Values estimated by a neural network for possibly hypothetical materials

compound  symmetry  case  method  remark  result
rhombohedral ZrTiC2  R-3m  -  ML-r²SCAN+rVV10  -  shear modulus 181 GPa
Hf2Zn3  I-4m2  (112) surface  ML-r²SCAN+rVV10  -  surface energy 1.99 J/m^2
AlSb(110) [F-43m] deposited on P2O5(100) [Pnma]  -  -  ML-r²SCAN+rVV10  this method failed a lab check  separation work 0.17 J/m^2
cubic Mn3NbTe4  P-43m  (100) surface plane  ML-r²SCAN  -  ionization energy 4.83 eV
Mg2Sn3O8  P4332  O migration by the vacancy mechanism, charge: -2, path: the easiest  ML-HSE06 on a learned potential's paths  -  migration barrier 1.08 eV
orthorhombic CsBeCrGeAuSe6  Cmcm  -  ML-r²SCAN+rVV10  -  estimated band gap 0.28 eV
melt-quenched amorphous B-Zn-Al-O (cation ratio B:Zn:Al = 63:22:15)  -  -  ML-r²SCAN+rVV10  a learned potential made the glass  modulus of elasticity in tension 59 GPa
Ti5Si3/AlN(000-1) Schottky contact  -  -  ML-r²SCAN  -  interfacial energy 2.38 J/m^2
amorphous Ag62W18Zn14Sn6 oxide  -  -  ML-r²SCAN+rVV10  a learned potential made the glass  density 7.38 g/cm3
Ir(100) [Fm-3m] contact on LiCl(100) [Fm-3m]  -  -  ML-r²SCAN+rVV10 with HSE06 band edges  this method failed a lab check  ΦBn 3.89 eV
orthorhombic lithium indium ditelluride (LiInTe2)  Pna2_1  native Li interstitial (Li_i)  ML-r²SCAN with HSE06 band edges  further charges may be stable  E(+/0) - E_VBM 2.20 eV
tungsten containing dissolved mercury at 900 kelvin  -  -  ML-r²SCAN  -  GB segregation free energy -1.72 eV
Sb(0001) on WO3(001) (monoclinic tungsten trioxide structure)  -  -  ML-r²SCAN+rVV10 with HSE06 band edges  -  ΦBn 0.36 eV
trigonal Y6S  P-31c  (0001) surface plane  an ML model of the study of adsorption in HSE06 (starting from r²SCAN's structures)  -  adsorption energy E_ads of CH3 calculated with the HSE06 hybrid functional -0.38 eV
triclinic H16C12SeBrO  P-1  (101) surface plane, from the bulk band edges  ML-r²SCAN  -  ionization energy 5.22 eV
chalcopyrite MgGeSb2  -  P substitutional on Sb (P_Sb)  ML-r²SCAN+rVV10 with HSE06 band edges  further charges may be stable  E(0/-) - E_VBM 1.07 eV